# Output of a DFT surrogate for known or invented materials (not first-principles results)

Calculations on Si0.85Y0.15OxNy glass (N/(N+O) = 0.25) with ML-r²SCAN with HSE06's shift (remark: a learned potential made the glass; this method failed a lab check) yield a predicted Tauc gap of 5.3 eV.
With ML-r²SCAN with HSE06's shift, we obtain for Mg0.55Si0.45O1.45 glass (remark: a learned potential made the glass; this method failed a lab check) a predicted Tauc gap of 5.7 eV.
With ML-r²SCAN with HSE06's shift, we obtain for Sn0.66Ga0.3Al0.04O1.83 glass (remark: a learned potential made the glass; this method failed a lab check) a predicted Tauc gap of 2.4 eV.
Calculations on Se32Si68 glass with ML-r²SCAN with HSE06's shift (remark: a learned potential made the glass; this method failed a lab check) yield a predicted Tauc gap of 1.6 eV.
With ML-r²SCAN with HSE06's shift, we obtain for Si0.59P0.25Ca0.16O1.965 glass (remark: a learned potential made the glass; this method failed a lab check) a predicted Tauc gap of 7.3 eV.
Calculations on S5Sb4Se91 glass with ML-r²SCAN with HSE06's shift (remark: a learned potential made the glass; this method failed a lab check) yield a predicted Tauc gap of 1.4 eV.
With ML-r²SCAN with HSE06's shift, we obtain for Ti0.47Si0.29Nb0.24O2.12 glass (remark: a learned potential made the glass; this method failed a lab check) a predicted Tauc gap of 4.3 eV.
With ML-r²SCAN with HSE06's shift, we obtain for As43Ge16Se41 glass (remark: a learned potential made the glass; this method failed a lab check) a predicted Tauc gap of 1.3 eV.
With ML-r²SCAN with HSE06's shift, we obtain for Sb64Se36 glass (remark: a learned potential made the glass; this method failed a lab check) a predicted Tauc gap of 0.4 eV.
With ML-r²SCAN with HSE06's shift, we obtain for Ge23In10Si18Te49 glass (remark: a learned potential made the glass; this method failed a lab check) a predicted Tauc gap of 0.7 eV.
With ML-r²SCAN with HSE06's shift, we obtain for Si0.8B0.2OxNy glass (N/(N+O) = 0.44) (remark: a learned potential made the glass; this method failed a lab check) a predicted Tauc gap of 5.2 eV.
Calculations on Te0.62La0.38O1.81 glass with ML-r²SCAN with HSE06's shift (remark: a learned potential made the glass; this method failed a lab check) yield a predicted Tauc gap of 3.8 eV.
With ML-r²SCAN with HSE06's shift, we obtain for Ag5Ge8Se31Te56 glass (remark: a learned potential made the glass; this method failed a lab check) a predicted Tauc gap of 0.6 eV.
Calculations on amorphous Ge10Si4Se71Te15 with ML-r²SCAN with HSE06's shift (remark: a learned potential made the glass; this method failed a lab check) yield a predicted Tauc gap of 1.3 eV.
Calculations on amorphous S oxynitride with 34% N with ML-r²SCAN with HSE06's shift (remark: a learned potential made the glass; this method failed a lab check) yield a predicted Tauc gap of 4.2 eV.
Calculations on Ag15Ge18Te67 glass with ML-r²SCAN with HSE06's shift (remark: a learned potential made the glass; this method failed a lab check) yield a predicted Tauc gap of 0.3 eV.